ML estimates for materials that may not exist.

* Sr2In5Ba (I4/mmm): ML-r2SCAN meta-GGA bulk modulus B 32.5 GPa